Surrogate-model predictions

- 4H-SiC in P6$_{3}$mc, Ru–vacancy defect pair (Ru$_\text{Si}$–V$_\text{Si}$): ML-predicted HSE06 (remark: shallow levels aren't counted) (0/1-) acceptor level below the conduction band 1.27 eV
- theta-Al$_{2}$O$_{3}$, Nb–vacancy defect pair (Nb$_\text{Al}$–V$_\text{Al}$): ML-predicted HSE06 (remark: shallow levels aren't counted) (2-/3-) triple acceptor level below the conduction band 0.78 eV
- Cu2O in Pn-3m, Ca on Cu's site next to Zr on Cu's site: surrogate HSE06 (remark: shallow levels aren't counted) (1+/0) donor level below the conduction band 0.64 eV
- monoclinic HfO$_{2}$ in P2$_{1}$/c, Nb–W defect pair (Nb$_\text{Hf}$–W$_\text{Hf}$): estimated HSE06 (remark: shallow levels aren't counted) (3+/2+) triple donor level below the conduction band 3.02 eV
- ZnO, Te–Zn defect pair (Te$_\text{O}$–Zn$_\text{O}$): surrogate HSE06 (remark: shallow levels aren't counted) (1+/0) donor level below the conduction band 0.52 eV
- α-quartz GeO2 in P3121, Ag on Ge's site next to C on O's site: ML-predicted HSE06 (remark: shallow levels aren't counted) (3+/2+) triple donor level below the conduction band 3.89 eV
- Si, Ag–Al defect pair (Ag$_\text{Si}$–Al$_\text{Si}$): estimated HSE06 (remark: shallow levels aren't counted) (0/1-) acceptor level below the conduction band 0.52 eV
- monoclinic ZrO2 in P21/c, F on O's site next to Li on Zr's site: ML-estimated HSE06 (remark: shallow levels aren't counted) (1+/0) donor level below the conduction band 4.37 eV